Output of a DFT surrogate for possibly hypothetical materials (not simulated directly).

[ML-r2SCAN+rVV10] Ge (R-3m), dilute P solute: heat of solution from its element = 0.3 eV
[ML-BEEF-vdW, on RPBE's structures] Ti9C6Bi2(11-1) surface (#8): adsorption energy of N by BEEF-vdW = -1.9 eV
[ML-HSE06] BaMo(PO4)2 (C2/m): energy of formation = -2.5 eV/atom
[ML-r2SCAN] Si3N4O14 (Fm-3m), neutral Si vacancy, Si-rich: defect formation energy = 11.9 eV